All values below are estimates from a machine-learned model of what the named method would give, not calculations or measurements. Some random noise has been added.

System: LuSi (CrB type) on SiGe(001) with Mg occupying one Si site at the interface (remark: an idealized interface); functional: ML-r2SCAN; interface segregation energy (referenced to the dopant inside the semiconductor, negative if the best interface site attracts it): -1.5 eV.
Evaluating the segregation energy (best interface site versus semiconductor bulk, negative values favour pile-up) for the Mo8P5/Si(111) heterointerface hosting Zn occupying one Si site (remark: an idealized interface) with ML-r2SCAN gives -2.0 eV.
Estimated defect binding energy (pair and separate parts all uncharged, positive means bound) for a defect pair in quartz-type GeO2 with substitutional Sb on the Ge site next to the Au interstitial (ML-HSE06): about 2.62 eV.
ML-r2SCAN predicts the energy of segregation (dopant at the optimal interface site minus dopant in the semiconductor) for Se on a host lattice site at the PtSi/Ge(110) interface (remark: an idealized interface) to be -2.5 eV.
ML-r2SCAN | the F interstitial at the junction of YGe and SiGe(110) (remark: an idealized interface) | segregation energy | -2.48 eV
The short answer is that the ML-r2SCAN work of separation (relaxed, with the impurity staying on whichever surface gives the lower energy) for a film of Ru(0001) on Sr-ended orthorhombic perovskite-type SrSnO3(010) with a sheet density of 1.1e15 F atoms per cm² at the interface (remark: not checked against measurements) is about 0.7 J/m².
In ML-HSE06, the pair dissociation energy (energy needed to split the neutral pair into isolated neutral defects) associated with a single La atom replacing Ge and the H_i defect side by side in SiGe, ordered as zinc blende (the real alloy is random) is about 2.2 eV.
Using ML-HSE06, we find that the pair binding energy (neutral charge states, negative if unbound) for a complex of a single vanadium atom replacing Ge and an extra N atom between lattice sites at nearest-neighbour separation in SiGe (F-43m) is 2.59 eV.
For the Pt_Al substitutional defect and Au occupying one Al site on neighbouring sites in α-Al2O3, ML-HSE06 gives the pairing energy (isolated neutral defects minus neutral pair, positive if bound) as 1.6 eV.
Checked the ML-HSE06 pair binding energy (neutral charge states, negative if unbound) for germanium containing one Pt atom in place of a host Ge atom and Sr at a site normally held by Ge as nearest neighbours and got 1.43 eV.
Entry for a vacancy with one In on neighbouring lattice sites in silicon after capturing Zn at an interstitial site: ML-HSE06 incremental binding energy (separate cluster and interstitial minus the combined complex, all neutral) = 3.67 eV.
Estimated defect-pair binding energy (all species neutral, positive for attraction) for a pair of adjacent defects in Si2N2O (Cmc21) comprising Nb at an interstitial site and substitutional Au on the N site (ML-HSE06): 2.5 eV.
Our ML-r2SCAN+rVV10 estimate of the separation energy per unit area (after relaxation, impurity kept on the side that minimizes the energy) for TiN(110) (rock salt structure) coated with Co(0001), with a sheet density of 3.2e14 Si atoms per cm² at the boundary (remark: this method has passed no lab check, and failed one on pairs that react) is about 2.61 J/m2.
The ML-HSE06 functional places the stepwise interstitial binding energy for the complex formed when the Ru_i defect joins a monovacancy with four Si substituted in its first shell in Ge (remark: all defects neutral) at 4.8 eV.
The ML-HSE06 prediction for the pair binding energy (energy of the isolated neutral defects minus that of the neutral pair) of the S_i defect and one Y atom in place of a host Ga atom on neighbouring sites in wurtzite GaN is about 0.71 eV.
Within ML-HSE06, the defect-pair binding energy for substitutional C next to the Pd interstitial in silicon (remark: all defects neutral) comes to 0.39 eV.
Here the defect binding energy (pair and separate parts all uncharged, positive means bound) for As occupying one Ge site adjacent to the Ba-on-Ge substitution in SiGe is given by ML-HSE06 as 0.9 eV.
With the ML-r2SCAN+rVV10 functional, the interfacial work of separation for Y(0001)/Ta2C(01-11) (anti-CdI2 structure) with S at a coverage of 1.50 ML between film and substrate (remark: this method has passed no lab check, and failed one on pairs that react) works out to 2.0 J/m2.
